Neural-network predictions (not calculations)

Crystal & Symmetry & Theory & Plasma energy [eV] \\
\hline
Au$_{3}$Sn$_{2}$Co$_{2}$In$_{3}$Y & P1 & ML-r²SCAN & 2.8 \\
Ag$_{4}$Co$_{2}$Pu$_{2}$NaF$_{15}$ & R3m & ML-r2SCAN+U & 0.4 \\
Au$_{5}$Pt$_{2}$Cu$_{12}$Ca$_{3}$ & R3m & ML-r²SCAN & 4.3 \\
Ga$_{7}$Cu$_{2}$Sr$_{3}$ & R$\bar{3}$m & ML-r²SCAN & 5.2 \\
NiCuPt$_{2}$ & R3m & ML-r²SCAN & 6.8 \\
NiMn4Se8 & F-43m & ML-r²SCAN & 2.4 \\
ZnPt$_{3}$Hf$_{2}$ & P4mm & ML-r²SCAN & 4.3 \\
Au$_{6}$Rh$_{10}$Fe$_{8}$Al$_{3}$Sc$_{6}$ & P4/mbm & ML-r²SCAN & 2.8 \\
Zn$_{2}$V$_{3}$Al$_{3}$Mn$_{10}$S$_{26}$ & R$\bar{3}$m & ML-r²SCAN & 0.9 \\
BiYb$_{2}$La$_{6}$Te$_{8}$ & P$\bar{4}$m2 & ML-r2SCAN+rVV10 & 1.6 \\
Sr4La2Sc3Bi3Pt4Au8 & P4/mmm & ML-r²SCAN & 3.4 \\
La2Hf4InC3N2 & P-62m & ML-r²SCAN & 3.3 \\
InIr$_{2}$Y$_{6}$ & Immm & ML-r²SCAN & 1.6 \\
SrSi$_{4}$ & Pna2$_{1}$ & ML-r²SCAN & 2.9 \\
Mn$_{6}$CoRh & Pmm2 & ML-r²SCAN & 2.6 \\
Rh$_{2}$Ni$_{3}$Co$_{4}$Zn$_{3}$ & P222 & ML-r²SCAN & 4.6 \\
TaAu4 & I4/m & ML-r²SCAN & 3.8 \\
PtRhAs & F$\bar{4}$3m & ML-r²SCAN & 5.0 \\
PtCu$_{6}$Sb & P4/mmm & ML-r²SCAN & 6.0 \\
Sn$_{6}$Fe$_{6}$Dy & P4/m & ML-r²SCAN & 2.3 \\
Ti$_{5}$Zr$_{5}$Si$_{6}$ & Amm2 & ML-r²SCAN & 2.4 \\
Tc$_{2}$ReTi$_{3}$ & P4/mmm & ML-r²SCAN & 6.7 \\
Bi$_{2}$Al$_{2}$Sc$_{5}$ & Cmce & ML-r²SCAN & 1.4 \\
Ti$_{3}$Zr$_{2}$Si$_{5}$ & Ibam & ML-r²SCAN & 2.4 \\
RhCa$_{3}$Si$_{2}$ & Pnma & ML-r²SCAN & 2.2 \\
BaLa3Ir & Imma & ML-r²SCAN & 2.1 \\
RhCo$_{5}$Sc$_{6}$ & Cmmm & ML-r²SCAN & 3.6 \\
Sc2Cu7 & Fmmm & ML-r²SCAN & 4.2 \\
Ga$_{2}$Hf$_{6}$C & P2$_{1}$/c & ML-r²SCAN & 2.1 \\
Pt$_{6}$Co$_{3}$GaZn$_{7}$Sr$_{5}$ & P$\bar{4}$m2 & ML-r²SCAN & 2.6 \\
AgNiSc$_{2}$C & P4/mmm & ML-r²SCAN & 4.2 \\
Ir$_{5}$Ru$_{4}$Ni & P4/mmm & ML-r²SCAN & 7.2 \\